Values estimated by a neural network for possibly hypothetical materials.

BaZrxHf1−xO3 (x = 0.25)/BaxPb1−xTiO3 (x = 0.5) heterojunction, coherently strained to (001)-oriented PrScO3
functional: an ML model of a dielectric-dependent hybrid with spin–orbit coupling
remark: this method failed a lab check
valence band offset E_v(BaZr0.25Hf0.75O3) − E_v(Ba0.5Pb0.5TiO3): -1.20 eV

β-AlxIn1−xGaO3 (x = 0.5)/β-AlInxGa1−xO3 (x = 0.25) heterojunction, coherently strained to (010)-oriented β-Ga2O3
functional: an ML model of a dielectric-dependent hybrid with spin–orbit coupling
remark: this method failed a lab check
valence band offset E_v(β-Al0.5In0.5GaO3) − E_v(β-AlIn0.25Ga0.75O3): 0.29 eV

PbTiO3/CaHfxSn1−xO3 (x = 0.25) heterojunction, coherently strained to (001)-oriented Ba0.5Pb0.5TiO3
functional: an ML model of a dielectric-dependent hybrid with spin–orbit coupling
remark: this method failed a lab check
valence band offset E_v(PbTiO3) − E_v(CaHf0.25Sn0.75O3): 1.80 eV

YScxIn1−xO3 (x = 0.25)/BaxSr1−xTiO3 (x = 0.5) heterojunction, coherently strained to (001)-oriented SrTiO3
functional: an ML model of a dielectric-dependent hybrid with spin–orbit coupling
remark: this method failed a lab check
valence band offset E_v(YSc0.25In0.75O3) − E_v(Ba0.5Sr0.5TiO3): -0.23 eV

Ba0.5Pb0.5Zr0.5Sn0.5O3/BaHfxSn1−xO3 (x = 0.75) heterojunction, coherently strained to (001)-oriented SrSnO3
functional: an ML model of a dielectric-dependent hybrid with spin–orbit coupling
remark: this method failed a lab check
valence band offset E_v(Ba0.5Pb0.5Zr0.5Sn0.5O3) − E_v(BaHf0.75Sn0.25O3): 0.79 eV

β-(AlxGa1−x)2O3 (x = 0.375)/β-Al0.25In0.5Ga1.25O3 heterojunction, coherently strained to (−201)-oriented β-Al0.25Ga1.75O3
functional: an ML model of a dielectric-dependent hybrid with spin–orbit coupling
remark: this method failed a lab check
valence band offset E_v(β-Al0.75Ga1.25O3) − E_v(β-Al0.25In0.5Ga1.25O3): -0.49 eV

LaScO3/LaxBi1−xLuO3 (x = 0.5) heterojunction, coherently strained to (001)-oriented PrScO3
functional: an ML model of a dielectric-dependent hybrid with spin–orbit coupling
remark: this method failed a lab check
valence band offset E_v(LaScO3) − E_v(La0.5Bi0.5LuO3): -0.98 eV

KNbO3/SrZrO3 heterojunction, coherently strained to (001)-oriented KTaO3
functional: an ML model of a dielectric-dependent hybrid with spin–orbit coupling
remark: this method failed a lab check
valence band offset E_v(KNbO3) − E_v(SrZrO3): 0.45 eV

YLuO3/Ba0.5Sr0.5ZrO3 on BiGa0.75In0.25O3(001)
functional: an ML model of a dielectric-dependent hybrid with spin–orbit coupling
remark: this method failed a lab check
valence band offset E_v(YLuO3) − E_v(Ba0.5Sr0.5ZrO3): 0.91 eV

β-(AlxGa1−x)2O3 (x = 0.25)/β-AlxIn1−xGaO3 (x = 0.75) heterojunction, coherently strained to (001)-oriented β-Al0.25Ga1.75O3
functional: an ML model of a dielectric-dependent hybrid with spin–orbit coupling
remark: this method failed a lab check
valence band offset E_v(β-Al0.5Ga1.5O3) − E_v(β-Al0.75In0.25GaO3): 0.05 eV

KTaxNb1−xO3 (x = 0.5)/LaInxY1−xO3 (x = 0.25) heterojunction, coherently strained to (001)-oriented KTaO3
functional: an ML model of a dielectric-dependent hybrid with spin–orbit coupling
remark: this method failed a lab check
valence band offset E_v(KTa0.5Nb0.5O3) − E_v(LaIn0.25Y0.75O3): 0.03 eV

β-Al1.25In0.25Ga0.5O3/β-(AlxGa1−x)2O3 (x = 0.25) heterojunction, coherently strained to (010)-oriented β-In0.5Ga1.5O3
functional: an ML model of a dielectric-dependent hybrid with spin–orbit coupling
remark: this method failed a lab check
valence band offset E_v(β-Al1.25In0.25Ga0.5O3) − E_v(β-Al0.5Ga1.5O3): -0.23 eV